Within ML-r²SCAN+rVV10, Na (110)/Ca-terminated CaSnO3 (010) (remark: this method failed a lab check) is found to have a work of separation of 0.60 J/m².
Within ML-r2SCAN meta-GGA, CuTaS2 [No. 194] is found to have a plasma frequency of 0.55 eV.